formula; symmetry; system; functional; surface formation energy [J m⁻²]
SrMgNi2In4; Amm2; (100) surface; ML-r²SCAN; 0.93
CuYb2Si2(20-3) surface; No. 12; -; ML-r²SCAN; 1.20
Te2TiN; P63/mmc; (10-12) surface; ML-r²SCAN; 0.11
ThO2(010) surface; No. 14; -; ML-r²SCAN; 1.20
MnSn2SbPt2Rh2; Cm; (111) surface; ML-r²SCAN; 1.15
MnFe2B3; Pmma; (100) surface; ML-r2SCAN+rVV10; 3.05
Cd7Li7B7P2S26(111) surface; No. 2; -; ML-r2SCAN+rVV10; 0.43
Pt2K2Ge(100) surface; No. 20; -; ML-r²SCAN; 0.38
IrCoTi2Li2Si2(310) surface; No. 122; -; ML-r²SCAN; 2.11
BiInTe3(0001) surface; No. 160; -; ML-r²SCAN; 0.05
Os4Ta3Mg(101) surface; No. 139; -; ML-r²SCAN; 3.02
MgKTe2(11-1) surface; No. 8; -; ML-r2SCAN+rVV10; 0.32
Al2Ir(112) surface; No. 62; -; ML-r²SCAN; 1.69
InZr3C(111) surface; No. 221; -; ML-r²SCAN; 2.07
Pt2PdGe; C2/m; (40-1) surface; ML-r²SCAN; 1.44
MnCo2Te6(111) surface; No. 12; -; ML-r2SCAN+rVV10; 0.46